Throughout this document, values are a machine-learned model's estimates of what the named functional would produce, not calculations or measurements. Some random noise has been added.

What does surrogate r2SCAN meta-GGA give for the interfacial segregation energy (energy at the preferred interface site, taking the semiconductor interior as zero) of an interstitial vanadium atom at the buried interface of a-Si0.7Ge0.3O2-covered Si (100) (remark: an idealized interface; a learned potential made the glass)? about -0.3 eV.
Question: For interstitial Ag placed at the ScCu-on-Si (100) interface (remark: an idealized interface), what is the dopant segregation energy (best interface site relative to the semiconductor interior, negative if the interface is preferred) in surrogate r2SCAN meta-GGA? Answer: -2.0 eV.
[surrogate r2SCAN meta-GGA] The bulk-to-interface transfer energy (dopant energy at the best interface site minus that in the semiconductor) for a substitutional Bi atom at the Nb3Rh/Si (110) interface (remark: an idealized interface) is about -1.2 eV.
With the surrogate r2SCAN meta-GGA functional, the segregation energy per dopant atom for the Mo/Si (110) interface with the Mo_i defect (remark: an idealized interface) works out to -2.9 eV.
Note that the surrogate r2SCAN meta-GGA best-site segregation energy (interface minus semiconductor interior) for a substitutional Te atom at an interface site in the ZrVSi (relaxed from COD 9008332)/SiGe (100) stack (remark: an idealized interface) is about -2.4 eV.
Q: What is the surrogate r2SCAN meta-GGA segregation energy per dopant atom for S on a host lattice site at the interface of Si (100) with an overlayer of ScB2 (remark: an idealized interface)? A: about -3.01 eV.
As for one Sb atom in place of a host Si atom at an interface site in the HfIr3/SiGe (110) stack (remark: an idealized interface), the interfacial dopant segregation energy with surrogate r2SCAN meta-GGA comes out at about -0.65 eV.
The surrogate r2SCAN meta-GGA value of the segregation energy for substitutional Mg on the Ge site at the buried interface of Cu-covered Ge (100) (remark: an idealized interface) is about -1.8 eV.
The surrogate r2SCAN meta-GGA functional places the segregation energy (best interface site versus semiconductor bulk, negative values favour pile-up) for one Mn atom in an interstitial position at the interface of Ge (110) with an overlayer of ZrGe (FeB type) (remark: an idealized interface) at -2.5 eV.
The entry for Te substituting for Si at the boundary between Si (110) and a film of Er (remark: an idealized interface) records the surrogate r2SCAN meta-GGA segregation energy (energy change on moving the dopant from inside the semiconductor to its most stable interface site) as about -2.40 eV.
The surrogate r2SCAN meta-GGA prediction for the interfacial segregation energy (energy at the preferred interface site, taking the semiconductor interior as zero) of interstitial Co at the junction of NbPt2 and Si (111) (remark: an idealized interface) is -1.7 eV.
Evaluating the dopant segregation energy (best interface site relative to the semiconductor interior, negative if the interface is preferred) for P at a site normally held by Ge at the plane of contact between a-HfO2 and Ge (100) (remark: an idealized interface; a learned potential made the glass) with surrogate r2SCAN meta-GGA gives -1.6 eV.
Note that the surrogate r2SCAN meta-GGA dopant segregation energy (best interface site relative to the semiconductor interior, negative if the interface is preferred) for the Sc interstitial where Ru (hcp) meets SiGe (100) (remark: an idealized interface) is about -1.9 eV.
